{"formula": "Mg7NbZn3F24", "sg": "C2/m", "xc": "ML-r2SCANh", "ion-clamped dielectric constant": 2.10}